# Values estimated by a neural network for materials that may not exist (not simulated directly)

| Compound | Symmetry | Functional | Bulk modulus [GPa] |
|---|---|---|---|
| tetragonal Ta4AsSe | P4mm, tetragonal | ML-r²SCAN+rVV10 | 95 |
| monoclinic BiCo2Cl9 | C2, monoclinic | ML-r²SCAN+U | 10 |